{"formula": "orthorhombic Rb4BaRaZn4S8", "sg": "Cmc2_1", "xc": "ML-r²SCAN+rVV10", "electron band mass [m₀]": 0.33}
{"formula": "rhombohedral MoHg6As7P7", "sg": "R3", "xc": "ML-r²SCAN", "electron band mass [m₀]": 0.37}
{"formula": "monoclinic ordered Cs0.75Li0.25F", "sg": "C2/m", "xc": "ML-r²SCAN", "electron band mass [m₀]": 0.50}
{"formula": "triclinic Gd3Lu5O12", "sg": "P1", "xc": "ML-r²SCAN", "electron band mass [m₀]": 0.53}
{"formula": "rhombohedral Ra2AlNbO6", "sg": "R-3m", "xc": "ML-r²SCAN", "electron band mass [m₀]": 1.43}
{"formula": "Ba15Sr5Ca12O32", "sg": "R-3m", "xc": "ML-r²SCAN+rVV10", "electron band mass [m₀]": 0.73}
{"formula": "orthorhombic CaGeTe", "sg": "Pca2_1", "xc": "ML-r²SCAN", "electron band mass [m₀]": 0.35}
{"formula": "monoclinic CH8BeF4LiNO", "sg": "P2_1/c", "xc": "ML-r²SCAN+rVV10", "electron band mass [m₀]": 0.72}
{"formula": "orthorhombic K5SrCl8", "sg": "Cmmm", "xc": "ML-r²SCAN+U+rVV10", "electron band mass [m₀]": 9.5}
{"formula": "rhombohedral ordered Na0.5Li0.5CaCl3", "sg": "R3", "xc": "ML-r²SCAN+rVV10", "electron band mass [m₀]": 0.50}
{"formula": "orthorhombic ordered Cs0.5Rb0.5ScHgTe3", "sg": "Pbcn", "xc": "ML-r²SCAN+rVV10", "electron band mass [m₀]": 0.72}
{"formula": "monoclinic Cs2NaBAs2", "sg": "C2/m", "xc": "ML-r²SCAN+rVV10", "electron band mass [m₀]": 0.75}
{"formula": "monoclinic Ac2ScGaO6", "sg": "P2_1/c", "xc": "ML-r²SCAN", "electron band mass [m₀]": 1.19}
{"formula": "monoclinic VCl2·4H2O", "sg": "P2_1/c", "xc": "ML-r²SCAN+U+rVV10", "electron band mass [m₀]": 1.88}
{"formula": "triclinic C10H7F2N3O", "sg": "P-1", "xc": "ML-r²SCAN+rVV10", "electron band mass [m₀]": 6.2}
{"formula": "trigonal TlPdGaF6", "sg": "P312", "xc": "ML-r²SCAN", "electron band mass [m₀]": 27.1}